Rough figures, taken from calculations and perturbed at random

approximate HSE06 predicts that interstitial N adjacent to the O_C substitutional defect in 4H-SiC (remark: O_C–N_i(+1) can rearrange into a lower defect; O_C–N_i can rearrange into a lower defect; N_i can rearrange into a lower defect) has a stabilization energy of the pair in O_C(+2) + N_i(-1) → O_C–N_i(+1) of 2.99 eV.

approximate HSE06 predicts that the Sr_La-V_La pair in rhombohedral LaAlO3 (R-3c) (remark: Sr_La–v_La(+1) has rearranged away from the named sites; the host may rearrange around Sr_La–v_La(+1); a lower state of Sr_La–v_La(+1) may be missing) has an energy lowering upon pairing, Sr_La(0) + v_La(+1) → Sr_La–v_La(+1) of 1.46 eV.

approximate HSE06 gives substitutional magnesium on the gallium sublattice next to tellurium at a phosphorus site in zinc-blende GaP a binding energy (positive if they attract) (Fermi level at mid-gap) of 0.41 eV.

approximate HSE06 predicts that the nearest-neighbour pair of one La atom in place of a host Zr atom and a single La atom replacing Zr in Hf0.5Zr0.5O2 in hafnia's polar orthorhombic form, with Hf and Zr in alternate (001) planes (remark: La_Zr–La_Zr(0) has rearranged away from the named sites; the host may rearrange around La_Zr–La_Zr(0)) has a binding energy (positive if they attract) (La_Zr(0) + La_Zr(0) → La_Zr–La_Zr(0)) of 1.03 eV.

approximate HSE06 gives Lu on Hf's site next to Zr on Hf's site in monoclinic HfO2 (P21/c) an equilibrium binding energy at the host's own trapped hole's level of -0.32 eV.

approximate HSE06 predicts that Ca on Ga's site next to Mg on Ga's site in wurtzite GaN (P63mc) has a complex binding energy with E_F at mid-gap of -0.36 eV.

approximate HSE06 gives Ti at a site normally held by Al adjacent to Li occupying one Al site in wurtzite AlN a charge-conserving binding energy for Li_Al(-2) + Ti_Al(0) → Li_Al–Ti_Al(-2) of 0.49 eV.

approximate HSE06 gives Mg at a Zr site beside a Ge atom occupying a Zr site in monoclinic ZrO2 (remark: the host may rearrange around Ge_Zr–Mg_Zr(0)) a binding energy (positive if they attract) (between neutral defects) of 0.75 eV.